Surrogate-model predictions

- film of Pd(001) on CrB-structured VB(111): ML-predicted r2SCAN+rVV10 (remark: this method has passed no lab check, and failed one on pairs that react) interfacial work of separation 4.3 J m-2